Estimated by a model fitted to DFT

Fe at a site normally held by Ga directly beside substitutional Sr on the Ga site in wurtzite GaN was studied in ML-HSE06, where its association energy for Fe_Ga(0) + Sr_Ga(+1) → Fe_Ga–Sr_Ga(+1) equals 0.4 eV.
Ba on Si's site next to interstitial K in β-Si3N4 was studied in ML-HSE06 (remark: shallow levels aren't counted), where its E_C − ε(+2/+1) equals 5.64 eV.
Within ML-r2SCAN, the W interstitial with charge +2 in GeO2 in P42/mnm (rutile) is found to have a hopping barrier for long-range diffusion of 2.05 eV.
Within surrogate HSE06, the nearest-neighbour configuration of an extra H atom between lattice sites and Se substituting for O in beta-Ga2O3 (remark: shallow levels aren't counted) is found to have a ε(+3/+1) measured down from the conduction band edge of 3.06 eV.
Substitutional Sc on the Al sublattice beside a C atom occupying an Al site in wurtzite AlN was studied in ML-predicted HSE06, where its binding energy (positive if they attract) (C_Al(0) + Sc_Al(0) → C_Al–Sc_Al(0)) equals 0.61 eV.
Within ML-HSE06, the Sb_C substitutional defect in the first coordination shell of substitutional P on the Si site in 4H-SiC is found to have a binding energy (positive if they attract) (P_Si(+1) + Sb_C(+1) + 2 e⁻ → P_Si–Sb_C(0)) of 0.73 eV.
The +1 state of diffusing Co interstitials in zinc-blende AlAs was studied in estimated r2SCAN, where its migration energy equals 0.64 eV.
Substitutional antimony on the lanthanum sublattice next to a missing oxygen atom in hexagonal La2O3 was studied in surrogate HSE06, where its binding energy at E_F = the conduction band's bottom equals 1.42 eV.
P on Hf's site next to interstitial Cu in monoclinic HfO2 in P21/c was studied in ML-predicted HSE06, where its binding energy of the complex formed via P_Hf(+1) + Cu_i(+1) → P_Hf–Cu_i(+2) equals 0.74 eV.
A complex of Ca replacing a Ga atom and F replacing an As atom in zinc-blende GaAs in F-43m was studied in ML-estimated HSE06, where its pair binding energy (Ca_Ga(-1) + F_As(0) → Ca_Ga–F_As(-1)) equals 1.39 eV.
One Na atom in an interstitial position adjacent to Cu occupying one Hf site in HfSiO4 in I41/amd was studied in ML-HSE06, where its binding energy (positive if they attract) (Cu_Hf(0) + Na_i(+1) → Cu_Hf–Na_i(+1)) equals 1.04 eV.
Sr on the Hf site beside a Si_O substitution in HfZrO4 in Pc (an ordered alloy) was studied in ML-estimated HSE06, where its binding energy for Si_O(0) + Sr_Hf(-2) → Si_O–Sr_Hf(-2) equals 0.55 eV.
Within ML-predicted HSE06, interstitial F beside substitutional Sn on the Ge sublattice in germanium is found to have a E_B (neutral) of -0.01 eV.
Within estimated HSE06, the Zn-on-Ga substitution with Na at a site normally held by Ga as its nearest neighbour in InGaZnO4 in P2/m (an ordered alloy) (remark: shallow levels aren't counted) is found to have a ε(-1/-2) − E_V of 1.14 eV.
Within estimated HSE06, substitutional Fe on the Al site and W at a site normally held by Al side by side in α-Al2O3 (remark: shallow levels aren't counted) is found to have a ε(+2/+1) above the valence band maximum of 3.18 eV.
N at a site normally held by Si directly beside an interstitial K atom in diamond cubic Si in Fd-3m was studied in estimated HSE06, where its pair binding energy for a Fermi level at the conduction band's bottom equals 1.21 eV.